AlGaAs2 (I-42d), paired Al-on-Ga and Ga-on-Al antisites, charge: 0 / ML-r²SCAN+rVV10 / close anti-site pair energy: 0.04 eV
amorphous Hf53Pd47 oxynitride with 11% N / ML-r2SCAN meta-GGA (remark: a learned potential made the glass) / static relative permittivity εr: 19.2
Ti3Au/In2AsP (001) stack / ML-r2SCAN meta-GGA / γ_int: -0.36 J/m²
RbRhS2(0001) surface (R-3m), from the bulk band edges / ML-HSE06 hybrid DFT / VBM depth below vacuum: 1.94 eV
AgCdTe2 (I-42d) / ML-r²SCAN+rVV10 (remark: without LO-TO splitting) / maximum zone-center phonon frequency (no LO-TO splitting): 169 cm^-1
Ti(0001) on Ti-ended Ti2AlC(0001) (211 MAX structure) / ML-r²SCAN+rVV10 (remark: this method failed a lab check) / work of separation: 4.43 J/m²
RbHgBr2 (C2/c) / ML-r²SCAN+rVV10 / shear modulus μ: 5.9 GPa
MgSn6Ca2 (Immm) / ML-r2SCAN meta-GGA / ΔHf: -0.29 eV/atom
ScBi5 (P-1) / ML-HSE06 hybrid DFT / ΔHf: -0.19 eV/atom
a-SiO2–La2O3–Ta2O5 (78 mol% SiO2, 16.5 mol% La2O3, 5.5 mol% Ta2O5) / an ML model of a learned potential / mass density: 3.88 g cm⁻³
ZnZrNb2O8 (P2), vanadium dopant on a Zr site / ML-r²SCAN with HSE06 band edges (remark: further charges may be stable) / trap level Et − Ev (-/0): 2.90 eV
monolayer GaTe on Ga(010) / ML-r²SCAN+rVV10 / rigid work of separation: 0.41 J/m²
SrPtSiO5 (C2/c) / ML-r²SCAN+rVV10 / hole mass: 1.69 m₀
BiAl0.75Lu0.25O3/SrTiO3 heterostructure, pseudomorphic on SrTiO3(001) / an ML model of a dielectric-dependent hybrid with spin–orbit coupling (remark: this method failed a lab check) / valence band step from the second layer to the first layer: 0.39 eV
SrZr3O2 (P63/mmc) / ML-r2SCAN meta-GGA / K0: 112 GPa
SeTe(110) surface (P2) / ML-r²SCAN+rVV10 / γ_surf: 0.24 J/m²